ML-r2SCAN gives a-Hf0.8Zr0.12Ta0.08Ox (remark: a learned potential made the glass) a static relative permittivity εr of 20.0.

an ML model of a dielectric-dependent hybrid + spin-orbit coupling predicts that β-Al0.5In0.25Ga1.25O3/β-Al1.5Ga0.5O3 on β-Al0.75In0.25GaO3(010) (remark: this method failed a lab check) has a conduction-band edge of β-Al1.5Ga0.5O3 above that of β-Al0.5In0.25Ga1.25O3 of 1.25 eV.

ML-HSE06 gives Rb3PuF7 in Cm a predicted energy band gap of 4.11 eV.

ML-r²SCAN+rVV10 predicts that BaAlBO4 in P-1 has a predicted energy band gap of 5.18 eV.

ML-r²SCAN+rVV10 gives bilayer NbTiS4 (remark: this method failed a lab check) a work of separation W_sep of 0.349 J/m2.

ML-PBEsol gives orthorhombic Co2NiInSn2 in Cmmm a shear modulus μ of 66 GPa.

ML-r²SCAN+rVV10 with HSE06 band edges gives a RuO2(110) contact to monolayer MoSi2N4 (remark: this method failed a lab check) an Ec − EF at the interface of 1.49 eV.

ML-r²SCAN+rVV10 with HSE06 band edges gives a Na(110)/CeO2(110) stack an Ec − EF at the interface of 0.69 eV.